Estimates from a network trained on simulations for materials that may not exist (not first-principles results)

[ML-r2SCAN on a learned potential's paths] SrNb2O6 (space group Pbam), diffusion of interstitial Sr, ion charge: 2, path: the easiest: diffusion energy barrier = 3.00 eV
[ML-HSE06 on a learned potential's paths] Pb2TiSnO6 (space group P4mm), diffusion of interstitial Pb, ion charge: 2, path: the easiest: diffusion energy barrier = 0.10 eV
[ML-r2SCAN+rVV10 on a learned potential's paths] MgBeSe2 (space group Cm), migration of the Be vacancy, ion charge: 2, path: the easiest: diffusion energy barrier = 0.99 eV
[ML-r2SCAN on a learned potential's paths] CeFeSnH (space group Pnma), diffusion of interstitial H, path: the easiest: diffusion energy barrier = 0.46 eV